Surrogate-model predictions

[surrogate r2SCAN+rVV10] Fd-3m PrPt2(110) on I4/mcm Cr5B3(001): work of separation W_sep = 4.17 J m-2
[surrogate r2SCAN+rVV10] R-3m NaRhO2(10-14) on F-43m InAs(110): work of separation W_sep = 1.18 J m-2
[surrogate r2SCAN+rVV10] P63/mmc CuS(0001) on I4/mcm Ta2Si(112): work of separation W_sep = 3.57 J m-2
[surrogate r2SCAN+rVV10] YSe(100) (Fm-3m)/AgCl(110) (Fm-3m) interface (remark: this method failed a lab check: work of separation): work of separation W_sep = 1.26 J m-2
[surrogate r2SCAN+rVV10] Pt(111) on Pd2Si(10−11) (Fe2P structure) (remark: this method has passed no lab check, and failed one on pairs that react): work of separation W_sep = 3.36 J m-2
[surrogate r2SCAN+rVV10] WO3(001) (P4/nmm)/GdTaO4(001) (P2/c) interface: work of separation W_sep = 0.79 J m-2
[surrogate r2SCAN+rVV10] R-3 La4Ti3O12(0001) on P63/mmc MoSe2(0001): work of separation W_sep = 0.46 J m-2
[surrogate r2SCAN+rVV10] Sb(0001) (R-3m)/AlP(111)B (F-43m) interface (remark: this method failed a lab check: work of separation): work of separation W_sep = 0.34 J m-2
[surrogate r2SCAN+rVV10] Bi2GeO5(100) (Cmc2_1)/AgCl(100) (Fm-3m) interface: work of separation W_sep = 0.74 J m-2
[surrogate r2SCAN+rVV10] Pd2Si(0001) (P-62m)/Nb21S8(100) (I4/m) interface: work of separation W_sep = 2.93 J m-2
[surrogate r2SCAN+rVV10] MoO2(001) (P4_2/mnm)/BaPd(010) (Cmcm) interface: work of separation W_sep = 1.28 J m-2
[surrogate r2SCAN+rVV10] Nb(110) (Im-3m)/LaPb3(110) (Pm-3m) interface: work of separation W_sep = 2.2 J m-2
[surrogate r2SCAN+rVV10] Pm-3n Nb3Au(110) on Fm-3m Ag(111): work of separation W_sep = 3.04 J m-2
[surrogate r2SCAN+rVV10] IrO2(100) (P4_2/mnm)/Ti2InN(0001) (P6_3/mmc) interface: work of separation W_sep = 6.36 J m-2
[surrogate r2SCAN+rVV10] YGe3(021) (Cmcm)/Sr(10-10) (P6_3/mmc) interface: work of separation W_sep = 1.85 J m-2
[surrogate r2SCAN+rVV10] Re(0001) on PbF2(110) (fluorite structure) (remark: this method failed a lab check: a work of adhesion's change between two substrates): work of separation W_sep = 0.92 J m-2
[surrogate r2SCAN+rVV10] In(110) (I4/mmm)/CaHBr(001) (P4/nmm) interface (remark: this method failed a lab check: work of separation): work of separation W_sep = 0.22 J m-2
[surrogate r2SCAN+rVV10] orthorhombic perovskite-structured LaGaO3(010)/Al3Sc(111) interface (remark: this method failed a lab check: a work of adhesion's change between two substrates): work of separation W_sep = 2.62 J m-2
[surrogate r2SCAN+rVV10] Ba2PdF6(100) (Cmce)/TmOI(001) (P4/nmm) interface: work of separation W_sep = 0.17 J m-2
[surrogate r2SCAN+rVV10] R-3m Sb(0001) on I41/a CaWO4(001) (remark: this method failed a lab check: work of separation): work of separation W_sep = 0.31 J m-2
[surrogate r2SCAN+rVV10] Na(100) (Im-3m)/Ge(111) (Fd-3m) interface (remark: this method failed a lab check: work of separation): work of separation W_sep = 1.46 J m-2
[surrogate r2SCAN+rVV10] Fd-3m PrMg2(111) on Pm-3m VRh3(111): work of separation W_sep = 3.28 J m-2
[surrogate r2SCAN+rVV10] Mo5Si3(110) (I4/mcm)/TiTe2(0001) (P-3m1) interface: work of separation W_sep = 1.43 J m-2
[surrogate r2SCAN+rVV10] FeNi3(110) (Pm-3m)/Hf5Ge3(10-10) (P6_3/mcm) interface: work of separation W_sep = 4.14 J m-2
[surrogate r2SCAN+rVV10] IrGe(001) (Pnma)/Al(100) (Fm-3m) interface: work of separation W_sep = 3.01 J m-2
[surrogate r2SCAN+rVV10] MnGa(001) (P4/mmm)/PtGe(001) (Pnma) interface: work of separation W_sep = 2.94 J m-2
[surrogate r2SCAN+rVV10] Pm-3m TmTl(111) on Fm-3m PrH2(111): work of separation W_sep = 1.45 J m-2
[surrogate r2SCAN+rVV10] MoSi2(101) (I4/mmm)/Zr3AlN(001) (Cmcm) interface: work of separation W_sep = 3.33 J m-2
[surrogate r2SCAN+rVV10] VNi3(001) (I4/mmm)/NiGe(011) (Pnma) interface: work of separation W_sep = 3.53 J m-2
[surrogate r2SCAN+rVV10] PdHg(110) (P4/mmm)/Co2MnGe(110) (Fm-3m) interface: work of separation W_sep = 2.61 J m-2
[surrogate r2SCAN+rVV10] Nb3Se4(11-20) (P6_3/m)/Cu3Sn(001) (Pmmn) interface: work of separation W_sep = 0.65 J m-2
[surrogate r2SCAN+rVV10] P63/mmc TaS2(0001) on P63/mmc InGaO3(10-10) (remark: this method failed a lab check: work of separation): work of separation W_sep = 0.38 J m-2